Crystal & Symmetry & Theory & Remark & Result \\
\hline
film of cubic TiRu(110) on orthorhombic MgSiN2(010) & - & ML-r2SCAN+rVV10 & this method failed a lab check & W_sep 2.68 J m-2 \\
monoclinic LaZnGe2(012) & P21/m & ML-DFT-PBEsol & - & γ_surf 0.82 J m-2 \\
amorphous W-Ta-O-N (cation ratio W:Ta = 89:11, N/(N+O) = 0.5) & - & ML-DFT-r2SCAN & a learned potential made the glass & dielectric constant κ (static) 19.1 \\
Ca2Tb6MgSc3Zn3 & Cmcm & ML-DFT-r2SCAN & - & incompressibility 42.9 GPa \\
monoclinic NdScTe6 & Pm & ML-r2SCAN+rVV10 & 4f levels left out & estimated E_gap 0.00 eV \\
triclinic Ta7B2C2 & P1 & ML-r2SCAN, quasi-harmonic to first order & - & r²SCAN orientation-averaged coefficient of linear thermal expansion at 300 K 5.0 ppm/K \\
cubic Ru2HfSn(210) & Fm-3m & ML-DFT-r2SCAN & - & work function φ 3.83 eV \\
film of fluorite ThO2(110) on tetragonal CaMoO4(001), lattice match 3 & - & ML-r2SCAN+rVV10 with HSE06 band edges & - & valence band offset (ThO2 relative to CaMoO4) 1.25 eV \\